# Learned estimates of DFT results for possibly hypothetical materials (not simulated directly)

We ran ML-r²SCAN+rVV10 on amorphous Hf0.31Zr0.26Al0.23Si0.2ON0.59 (remark: a learned potential made the glass) and found that its ρ is 6.07 g/cm^3.
When V(Sr) in Sr2TiOF6 (Cc) is calculated with ML-DD-RSH-CAM (remark: further charges may be stable), the acceptor ionization energy (0/-1) is 3.72 eV.
When a film of BaSi3 on a-Al2O3 is calculated with ML-r2SCAN (remark: a learned potential made the glass), the unrelaxed work of separation is 1.25 J m⁻².
When Pm-3m NbRh3(110) on I41/a CaZnF4(101), fit 2 is calculated with ML-r²SCAN+rVV10 (remark: this method failed a lab check), the work of separation (WoS) is 1.80 J m⁻².
We ran ML-r2SCAN on MgIr3Al2 (P4/mmm) and found that its unscreened plasma frequency is 6.14 eV.
When Ag5Te6 (C2/m) is calculated with ML-r²SCAN+rVV10, the predicted band-gap energy is 0.00 eV.
We ran ML-r²SCAN and r²SCAN+rVV10 on K3CaSiAg5Se7 (P21/c) and found that its total (electronic + ionic) dielectric constant is 11.5.
We ran ML-r²SCAN+rVV10 with HSE06 band edges on W(110) on Li2CO3(001) (zabuyelite structure) and found that its electron Schottky barrier is 3.71 eV.
When Mo(110) on Sb2O3(100) (valentinite structure) is calculated with ML-r²SCAN+rVV10 with HSE06 band edges, the electron Schottky barrier is 1.11 eV.
We ran ML-r2SCAN on SrAl (P63/mmc) and found that its predicted band-gap energy is 0.00 eV.
We ran ML-HSE06 on V(H) in C17H18O5 (C2) (remark: further charges may be stable) and found that its (+1/0) defect level above the top of the valence band is 0.98 eV.
We ran ML-DD-r²SCANH with spin-orbit coupling on N2WO8 (Cmm2) and found that its predicted band-gap energy is 6.27 eV.
We ran ML-r2SCAN on La3Ga5CoPtO15 (P21/c) and found that its high-frequency dielectric constant ε∞ (r2SCAN) is 4.45.
We ran ML-r2SCAN on Ta8O3(PO4)(P2O7)7 (P1) and found that its heat of formation is -2.65 eV/atom.
We ran ML-HSE06+SOC on Al0.9375Ga0.0625As0.6875P0.3125/GaAs0.9375Sb0.0625 on InAs0.4375P0.5625(110) (remark: this method failed a lab check) and found that its valence-band edge of the first layer above that of the second layer is -0.61 eV.
We ran an ML model of a learned potential on amorphous Mg54Si37Ti9 oxynitride with 23% N and found that its ρ is 2.90 g/cm^3.